Estimates for ideal, clean interfaces

At the ML-estimated r2SCAN+rVV10 level, strontium(111)/baddeleyite-type hafnium oxide (111) (remark: this method failed a lab check: a work of adhesion's change between two substrates) shows an ideal work of separation of 1 J m⁻².
At the ML-estimated r2SCAN+rVV10 level, P-62m tantalum nitride (10-10) grown on P-6m2 tungsten carbide (10-11) shows an ideal work of separation of 4.6 J m⁻².
According to ML-estimated r2SCAN+rVV10, Pm-3m Ca3BiN(110) grown on Pbam red lead (100) has an ideal work of separation of 1.4 J m⁻².
According to ML-estimated r2SCAN+rVV10, Pm-3m TiIr3(100) on Cmcm ZrSi(010) has an ideal work of separation of 6.5 J m⁻².
According to ML-estimated r2SCAN+rVV10, P6_222 tantalum digermanide (10-10) grown on Fm-3m vanadium nitride (100) has an ideal work of separation of 2.1 J m⁻².
At the ML-estimated r2SCAN+rVV10 level, P6_3/mmc trititanium aluminide (0001) grown on Fd-3m silicon(111) (remark: this method failed a lab check: work of separation) shows an ideal work of separation of 3.6 J m⁻².
At the ML-estimated r2SCAN+rVV10 level, F-43m aluminum phosphide (100) grown on Fm-3m magnesium silicide (111) shows an ideal work of separation of 1.5 J m⁻².
According to ML-estimated r2SCAN+rVV10, P6/mmm YGa2(11-20) grown on Cmc2_1 ZrGeTe4(010) (remark: this method failed a lab check: work of separation) has an ideal work of separation of 0.7 J m⁻².
According to ML-estimated r2SCAN+rVV10, P6_3/mmc ZrNi3(10-10) grown on P6_3/mcm Nb5N6(10-10) has an ideal work of separation of 3.9 J m⁻².
At the ML-estimated r2SCAN+rVV10 level, Pm-3m TiTc(110) grown on P2_1/c bismuth oxide (010) (remark: this method failed a lab check: work of separation) shows an ideal work of separation of 1.6 J m⁻².
At the ML-estimated r2SCAN+rVV10 level, I4/mmm Gd2BiO2(101) grown on I4/mcm Hf2Ge(211) shows an ideal work of separation of 2 J m⁻².
According to ML-estimated r2SCAN+rVV10, P6/mmm NbAu2(11-20) grown on P4/nmm lanthanum oxyfluoride (001) (remark: this method failed a lab check: work of separation) has an ideal work of separation of 1.3 J m⁻².
According to ML-estimated r2SCAN+rVV10, beryllium(0001)/lanthanum oxybromide (001) (remark: this method failed a lab check: a work of adhesion's change between two substrates) has an ideal work of separation of 0.2 J m⁻².
At the ML-estimated r2SCAN+rVV10 level, P6_3/m Nb3Se4(10-10) grown on Im-3m tungsten(100) shows an ideal work of separation of 2.7 J m⁻².
According to ML-estimated r2SCAN+rVV10, P-3m1 neodymium oxide (01-11) grown on R-3 ZnPtF6(01-12) has an ideal work of separation of 1.5 J m⁻².
According to ML-estimated r2SCAN+rVV10, Pm-3m Ti3InN(100) on Pm-3m TbZn(110) has an ideal work of separation of 2.8 J m⁻².
According to ML-estimated r2SCAN+rVV10, Pnma Pd3B(001) grown on P6_3/mmc Nb4AlC3(0001) has an ideal work of separation of 4.1 J m⁻².
According to ML-estimated r2SCAN+rVV10, P-6m2 tungsten carbide (10-11) grown on Pm-3m YbPd(110) has an ideal work of separation of 2.7 J m⁻².
According to ML-estimated r2SCAN+rVV10, I4/mmm diplatinum silicide (112) grown on R-3m sodium yttrium sulfide (0001) (remark: this method failed a lab check: work of separation) has an ideal work of separation of 0.5 J m⁻².
At the ML-estimated r2SCAN+rVV10 level, Fd-3m HfW2(100) grown on P6_3/mmc lithium peroxide (0001) (remark: this method failed a lab check: work of separation) shows an ideal work of separation of 8.2 J m⁻².
At the ML-estimated r2SCAN+rVV10 level, I4/mcm ditantalum boride (101) grown on P-6m2 niobium nitride (10-10) shows an ideal work of separation of 4 J m⁻².
At the ML-estimated r2SCAN+rVV10 level, Fd-3m YIr2(100) on Fm-3m ThN(100) shows an ideal work of separation of 3.2 J m⁻².
At the ML-estimated r2SCAN+rVV10 level, Fddd titanium disilicide (010) grown on Fm-3m lead fluoride (110) (remark: this method failed a lab check: work of separation) shows an ideal work of separation of 0.9 J m⁻².
At the ML-estimated r2SCAN+rVV10 level, Pnnm chromium tetraboride (001) grown on P6_3/mmc chromium aluminum carbide (0001) shows an ideal work of separation of 5.4 J m⁻².
According to ML-estimated r2SCAN+rVV10, Fm-3m CaF2(110) on Fd-3m Ag2MoO4(110) has an ideal work of separation of 0.7 J m⁻².
At the ML-estimated r2SCAN+rVV10 level, I4_1/amd SrCu2O2(100) grown on R-3 zinc hexafluorostannate (01-12) shows an ideal work of separation of 0.7 J m⁻².
According to ML-estimated r2SCAN+rVV10, I41/amd Zr9S2(001) on Pm-3m MgPd(100) has an ideal work of separation of 3.9 J m⁻².
According to ML-estimated r2SCAN+rVV10, P6222 NbSi2(10-10) on C2/m Pt3Si(10-1) has an ideal work of separation of 3.9 J m⁻².
At the ML-estimated r2SCAN+rVV10 level, P6/mmm TiB2(10-11) on R-3m Bi4Se3(0001) shows an ideal work of separation of 1.3 J m⁻².
According to ML-estimated r2SCAN+rVV10, Fm-3m calcium selenide (100) grown on I-42d cadmium tin arsenide (100) has an ideal work of separation of 0.3 J m⁻².
According to ML-estimated r2SCAN+rVV10, Pnma iridium monosilicide (011) grown on P4/nmm lanthanum oxyfluoride (001) (remark: this method failed a lab check: work of separation) has an ideal work of separation of 1 J m⁻².
According to ML-estimated r2SCAN+rVV10, P6_3/mmc tungsten diselenide (0001) grown on P-3m1 MgBe2N2(10-11) has an ideal work of separation of 0.4 J m⁻².